Output of a DFT surrogate for materials that may not exist:

formula  space group  case  functional  migration energy ΔEm [eV]
ScOF  R-3m  interstitial F (F_i) diffusion, ion charge: -1, path: the easiest  ML-r²SCAN on a learned potential's paths  0.71
Sb2Te3  R-3m  Te migration by the vacancy mechanism, charge: -2, path: the easiest  ML-r²SCAN+rVV10 on a learned potential's paths  0.83
HfTiN2  P4/mmm  N migration by the vacancy mechanism, path: the easiest  ML-r²SCAN on a learned potential's paths  2.23
anti-Ruddlesden–Popper Ca4Bi2O  -  Ca vacancy hopping, ion charge: 2, path: the easiest  ML-r²SCAN+rVV10 on a learned potential's paths  0.95
ordered Mg0.25Cd0.75Te  P-43m  Cd vacancy hopping, ion charge: 2, path: the easiest  ML-HSE06 on a learned potential's paths  0.94
Zn5O4  P1  Zn migration by the interstitial mechanism, path: the easiest  ML-r²SCAN+rVV10 on a learned potential's paths  0.36
Li3Be2VZn3Se5S4  I-4m2  Zn vacancy hopping, ion charge: 2, path: the easiest  ML-r²SCAN+rVV10 on a learned potential's paths  0.86
CaTa4O11 (calcium tantalum oxide)  P6322  interstitial Ca (Ca_i) diffusion, ion charge: 2, path: the easiest  ML-HSE06 on a learned potential's paths  1.69
La3BiO6 (lanthanum bismuth oxide)  Ia-3  O vacancy hopping, ion charge: -2, path: the easiest  ML-r²SCAN on a learned potential's paths  0.78
Ba3SiO5  P1  O vacancy hopping, ion charge: -2, path: the easiest  ML-r²SCAN on a learned potential's paths  0.46
FeTaO4 (iron tantalum oxide)  Cmmm  O vacancy hopping, ion charge: 2, path: the easiest  ML-HSE06 on a learned potential's paths  1.19
LiGeAsTe  Pca21  interstitial Li (Li_i) diffusion, ion charge: 3, path: the easiest  ML-HSE06 on a learned potential's paths  0.25
Rb5Co2O4 (rubidium cobalt oxide)  P-1  interstitial O (O_i) diffusion, ion charge: -2, path: the easiest  ML-HSE06 on a learned potential's paths  0.79
BaB4O7  Pmn21  interstitial O (O_i) diffusion, path: the easiest  ML-r²SCAN on a learned potential's paths  0.54
intermetallic HfGa2  Cmcm  Ga vacancy hopping, path: the easiest  ML-r²SCAN on a learned potential's paths  0.39
BaB2O4  C2/c  O vacancy hopping, ion charge: -2, path: the easiest  ML-HSE06 on a learned potential's paths  0.60
RbZnP (rubidium zinc phosphide)  P-6m2  Zn vacancy hopping, ion charge: 2, path: the easiest  ML-r²SCAN on a learned potential's paths  1.40
AcTa3O9 (actinium tantalum oxide)  P21/m  Ac vacancy hopping, ion charge: 3, path: the easiest  ML-HSE06 on a learned potential's paths  3.51
V5Ge3  C2/c  V migration by the vacancy mechanism, path: the easiest  ML-r²SCAN on a learned potential's paths  1.56
C4H12CuRuSe5  Cc  Cu vacancy hopping, ion charge: 1, path: the easiest  ML-HSE06 on a learned potential's paths  0.69
Rb2Ge4O7  P-3m1  interstitial O (O_i) diffusion, ion charge: 1, path: the easiest  ML-r²SCAN on a learned potential's paths  0.94
CuAlSe2  I-42d  Cu migration by the interstitial mechanism, charge: 1, path: the easiest  ML-r²SCAN on a learned potential's paths  0.07
cubic CuSe2  -  interstitial Cu (Cu_i) diffusion, path: the easiest  ML-r²SCAN on a learned potential's paths  0.21
ordered NaCd1.5Hg0.5Se3  P-43m  Cd vacancy hopping, ion charge: 2, path: the easiest  ML-r²SCAN+rVV10 on a learned potential's paths  0.69